ML estimates (not first-principles results).

With ML-DFT-r2SCAN, we obtain for YPtCd2 [Pnma] an interband ε2 (1.5 eV) of 24.
Calculations on Ir2CuZn8 [C2/m] with ML-DFT-r2SCAN yield an interband ε2 (1.5 eV) of 24.
Calculations on RuPt2Au [P4/mmm] with ML-DFT-r2SCAN yield an interband ε2 (1.5 eV) of 41.
Calculations on Mn3Sb [P63/mmc] with ML-DFT-r2SCAN yield an interband ε2 (1.5 eV) of 22.
Calculations on Ca3Pt8In [R3m] with ML-DFT-r2SCAN yield an interband ε2 (1.5 eV) of 25.
Calculations on Na4Bi3 [Pnma] with ML-DFT-r2SCAN yield an interband ε2 (1.5 eV) of 13.
With ML-DFT-r2SCAN, we obtain for HfCoNiAl [F-43m] an interband ε2 (1.5 eV) of 20.
With ML-DFT-r2SCAN, we obtain for CuGa2Si2 [R-3m] an interband ε2 (1.5 eV) of 22.
With ML-DFT-r2SCAN, we obtain for Ca12Fe3Cu4Si8Ru9 [P-62m] an interband ε2 (1.5 eV) of 21.
With ML-DFT-r2SCAN, we obtain for V5GaAl2 [P-4m2] an interband ε2 (1.5 eV) of 30.
Calculations on SrPd3Si [P4/nmm] with ML-DFT-r2SCAN yield an interband ε2 (1.5 eV) of 23.
With ML-DFT-r2SCAN, we obtain for Y5Ga4 [C2/m] an interband ε2 (1.5 eV) of 21.
Calculations on Hf4Ti3Sn3PdO [P1] with ML-DFT-r2SCAN yield an interband ε2 (1.5 eV) of 23.
Calculations on NaLa6MgB3Ir10Rh12 [Pm] with ML-DFT-r2SCAN yield an interband ε2 (1.5 eV) of 31.
With ML-DFT-r2SCAN, we obtain for Ag5Ru2In [I4/mcm] an interband ε2 (1.5 eV) of 29.
With ML-DFT-r2SCAN, we obtain for TiCo2Pd [P4/mmm] an interband ε2 (1.5 eV) of 34.